Machine-learning estimates, not calculations

With ML-estimated HSE06, we obtain for a Ge–Fe defect pair (Ge(Zr)–Fe(Zr)) in monoclinic ZrO₂ (P2₁/c, No. 14) (remark: shallow levels aren't counted) a (+1/0) CTL above the VBM of 0.92 eV.
With estimated HSE06, we obtain for a Re–In defect pair (Re(Zn)–In(Zn)) in wurtzite ZnO a binding energy for Fermi level at the conduction band minimum (energy released on pairing) of -0.42 eV.
Calculations on a Be–S defect pair (Beᵢ–S(N)) in cubic BN with ML-predicted HSE06 yield a binding energy for neutral defects (energy released on pairing) of 0.32 eV.
Calculations on Hf on Ga's site next to interstitial Na in β-Ga2O3 (C2/m) with ML-predicted HSE06 yield a binding energy for neutral defects (energy released on pairing) of -0.34 eV.
Calculations on a Si–Ag defect pair (Si(C)–Ag(C)) in diamond (C) with estimated HSE06 (remark: shallow levels aren't counted) yield a (-1/-2) CTL below the CBM of 0.7 eV.
Calculations on Te on O's site next to a vacancy of O in alpha-Al2O3 (R-3c) with ML-predicted HSE06 (remark: shallow levels aren't counted) yield an acceptor ionization energy (0/-1) of 7.34 eV.
Calculations on Coᵢ diffusion in 3C-SiC (F4̄3m, No. 216) (charge state +1) with ML-r2SCAN yield a migration barrier of 2.74 eV.
With ML-HSE06, we obtain for a Ni–vacancy defect pair (Niᵢ–V(Ti)) in rutile TiO₂ (remark: shallow levels aren't counted) a (+2/-2) CTL above the VBM of 0.95 eV.
Calculations on an Y–Mn defect pair (Y(Ga)–Mn(Ga)) in wurtzite GaN (P6₃mc, No. 186) with ML-HSE06 (remark: shallow levels aren't counted) yield a (+2/+1) CTL above the VBM of 0.39 eV.
Calculations on N migration by the interstitial mechanism in Si (Fd-3m) (diamond-cubic, charge 0) with ML-HSE06 yield a migration barrier of 0.94 eV.
Calculations on a Ni–vacancy defect pair (Niᵢ–V(O)) in orthorhombic HfO₂ (Pca2₁, No. 29) with ML-HSE06 (remark: shallow levels aren't counted) yield a (-2/-3) CTL above the VBM of 5.66 eV.
With ML-predicted HSE06, we obtain for a Mg–Ca defect pair (Mg(Ga)–Ca(Ga)) in zincblende GaAs (F4̄3m, No. 216) a binding energy for neutral defects (energy released on pairing) of 0.06 eV.
With ML-HSE06, we obtain for a Mn–La defect pair (Mn(Si)–La(Si)) in hafnon (HfSiO₄) (remark: shallow levels aren't counted) a (-3/-4) CTL below the CBM of 0.29 eV.
With ML-predicted HSE06, we obtain for a P–Ca defect pair (P(O)–Ca(Hf)) in monoclinic HfZrO₄ (Pc, No. 7) (an ordered alloy) a binding energy for Fermi level at the conduction band minimum (energy released on pairing) of -0.42 eV.
With estimated HSE06, we obtain for a vacancy–Fe defect pair (V(O)–Fe(Zn)) in monoclinic InGaZnO₄ (P2/m, No. 10) (an ordered alloy) (remark: shallow levels aren't counted) a (+2/0) CTL above the VBM of 2.55 eV.
With ML-estimated HSE06, we obtain for a P–In defect pair (P(O)–In(Sn)) in cassiterite (SnO₂) (remark: shallow levels aren't counted) a (+4/+2) CTL above the VBM of 1.59 eV.
With ML-r2SCAN, we obtain for Mn migration by the interstitial mechanism in Y2O3 (Ia-3) (bixbyite, charge 0) a migration barrier of 0.65 eV.
With estimated HSE06, we obtain for Cl on O's site next to S on O's site in alpha-quartz GeO2 (P3121) (remark: shallow levels aren't counted) a (+3/+2) CTL above the VBM of 0.81 eV.
With ML-r2SCAN, we obtain for vacancy-assisted diffusion of substitutional Ba on Cu sites in fcc Cu (Fm3̄m, No. 225) a migration barrier of 1.38 eV.
With ML-predicted r2SCAN, we obtain for vacancy-assisted diffusion of substitutional F on Al sites in fcc Al (Fm3̄m, No. 225) a migration barrier of 0.91 eV.
Calculations on a P–C defect pair (P(N)–C(Al)) in wurtzite AlN (P6₃mc, No. 186) with ML-predicted HSE06 (remark: shallow levels aren't counted) yield a (-2/-3) CTL above the VBM of 5.07 eV.
With surrogate r2SCAN, we obtain for vacancy-assisted diffusion of substitutional Ge on Ir sites in fcc Ir (Fm3̄m, No. 225) a migration barrier of 2.07 eV.
With ML-HSE06, we obtain for Na on Si's site next to interstitial Fe in alpha-quartz SiO2 (P3221) a binding energy for Na(Si)⁻³ + Feᵢ⁺¹ ⇌ (Na(Si)-Feᵢ)⁻² (energy released on pairing) of 3.58 eV.
Calculations on a Zn–Sn defect pair (Zn(Ge)–Sn(Ge)) in diamond-cubic Ge with ML-HSE06 (remark: shallow levels aren't counted) yield a (-1/-2) CTL above the VBM of 0.18 eV.
Calculations on Geᵢ diffusion in rhombohedral LaAlO₃ (R3̄c, No. 167) (charge state 0) with ML-estimated HSE06 yield a migration barrier of 0.97 eV.
With ML-HSE06, we obtain for a Si–Mg defect pair (Si(O)–Mg(Ce)) in ceria (CeO₂) (Fm3̄m, No. 225) a binding energy for Mg(Ce)⁻² + Si(O)⁺⁶ ⇌ (Mg(Ce)-Si(O))⁺⁴ (energy released on pairing) of 3.42 eV.
Calculations on P on Si's site next to Pt on Ge's site in zinc-blende SiGe (F-43m) (an ordered alloy) with ML-predicted HSE06 yield a binding energy for P(Si)⁺¹ + Pt(Ge)⁻² ⇌ (P(Si)-Pt(Ge))⁻¹ (energy released on pairing) of 1.05 eV.
Calculations on B on Zr's site next to Be on Zr's site in ZrSiO4 (I41/amd) with estimated HSE06 (remark: shallow levels aren't counted) yield a (-2/-3) CTL above the VBM of 1.98 eV.
Calculations on Mnᵢ diffusion in ordered zincblende InGaAs₂ (P4̄m2, No. 115) (charge state 0) with ML-HSE06 yield a migration barrier of 0.35 eV.